Surrogate-model predictions for real and hypothetical materials (not calculations).

Fe48B32La20 amorphous alloy; ML-DFT (r2SCAN) (remark: a learned potential made the glass; the modulus is about 15% above a fully relaxed glass's); Young's modulus 88 GPa
amorphous 81.2ZnO–14.6WO3–4.2Al2O3 (mol%); ML-r2SCAN+rVV10 (remark: a learned potential made the glass); Young's modulus 81 GPa
amorphous Fe72B17Cr11; ML-DFT (r2SCAN) (remark: a learned potential made the glass; the modulus is about 15% above a fully relaxed glass's); Young's modulus 162 GPa
amorphous 79.5SiO2–15.1Y2O3–5.4Al2O3 (mol%); ML-r2SCAN+rVV10 (remark: a learned potential made the glass); Young's modulus 80 GPa
a-As29Ba25Se36Te10; ML-r2SCAN+rVV10 (remark: a learned potential made the glass); Young's modulus 23.6 GPa
a-Zr0.58Ca0.42O0.998N0.388; ML-r2SCAN+rVV10 (remark: a learned potential made the glass); Young's modulus 106 GPa
a-Ge16Se35Te49; ML-r2SCAN+rVV10 (remark: a learned potential made the glass); Young's modulus 16.8 GPa
a-Ge13Sn13Si5Te69; ML-r2SCAN+rVV10 (remark: a learned potential made the glass); Young's modulus 21.8 GPa
amorphous 56B2O3–16.4K2O–27.6SiO2 (mol%); ML-r2SCAN+rVV10 (remark: a learned potential made the glass); Young's modulus 29.6 GPa
Co57P27Ti9B7 amorphous alloy; ML-DFT (r2SCAN) (remark: a learned potential made the glass; the modulus is about 15% above a fully relaxed glass's); Young's modulus 179 GPa
Fe64Mo30Ta6 amorphous alloy; ML-DFT (r2SCAN) (remark: a learned potential made the glass; the modulus is about 15% above a fully relaxed glass's); Young's modulus 153 GPa
amorphous C70H21Y9 at 2.886 g/cm³; ML-r2SCAN+rVV10 (remark: a learned potential made the glass); Young's modulus 435 GPa
Al52Ti36B12 amorphous alloy; ML-DFT (r2SCAN) (remark: a learned potential made the glass; the modulus is about 15% above a fully relaxed glass's); Young's modulus 133 GPa
Fe67Ni19Si6P8 amorphous alloy; ML-DFT (r2SCAN) (remark: a learned potential made the glass; the modulus is about 15% above a fully relaxed glass's); Young's modulus 142 GPa
a-Ga16S13Te66Si5; ML-r2SCAN+rVV10 (remark: a learned potential made the glass); Young's modulus 21.7 GPa
a-Si71C12Ta17 (density 2.314 g/cm³); ML-r2SCAN+rVV10 (remark: a learned potential made the glass); Young's modulus 135 GPa
amorphous Si42Ge20Ti38; ML-r2SCAN+rVV10 (remark: a learned potential made the glass); Young's modulus 129 GPa
amorphous 94.7TeO2–5.3Ga2O3 (mol%); ML-r2SCAN+rVV10 (remark: a learned potential made the glass); Young's modulus 46.3 GPa
amorphous 81ZnO–11SiO2–8ZrO2 (mol%); ML-r2SCAN+rVV10 (remark: a learned potential made the glass); Young's modulus 92 GPa
amorphous Te50Ge50 oxide; ML-r2SCAN+rVV10 (remark: a learned potential made the glass); Young's modulus 50.2 GPa
amorphous Ti57P30K7La6 oxide; ML-r2SCAN+rVV10 (remark: a learned potential made the glass); Young's modulus 75 GPa
a-Si0.88Ca0.12O1.144N0.49; ML-r2SCAN+rVV10 (remark: a learned potential made the glass); Young's modulus 108 GPa
a-N9Ge4Se83Te4; ML-r2SCAN+rVV10 (remark: a learned potential made the glass); Young's modulus 13.6 GPa
a-Si26Te46S28; ML-r2SCAN+rVV10 (remark: a learned potential made the glass); Young's modulus 14.1 GPa
amorphous Sb11In4Ge2As83; ML-r2SCAN+rVV10 (remark: a learned potential made the glass); Young's modulus 32.0 GPa
amorphous Fe64B36 oxynitride with 42% N; ML-r2SCAN+rVV10 (remark: a learned potential made the glass); Young's modulus 100 GPa
amorphous 33.3Al2O3–55.1SiO2–11.6La2O3 (mol%); ML-r2SCAN+rVV10 (remark: a learned potential made the glass); Young's modulus 91 GPa
a-Ge56S16Te14Se14; ML-r2SCAN+rVV10 (remark: a learned potential made the glass); Young's modulus 37.6 GPa
a-Si0.58Ca0.22Y0.2O1.081N0.4; ML-r2SCAN+rVV10 (remark: a learned potential made the glass); Young's modulus 103 GPa
amorphous 71.8SiO2–28.2Ta2O5 (mol%); ML-r2SCAN+rVV10 (remark: a learned potential made the glass); Young's modulus 72 GPa
amorphous Sb33S60Te7; ML-r2SCAN+rVV10 (remark: a learned potential made the glass); Young's modulus 20.3 GPa
amorphous 88.6SiO2–8.1Al2O3–3.2ZrO2 (mol%); ML-r2SCAN+rVV10 (remark: a learned potential made the glass); Young's modulus 71 GPa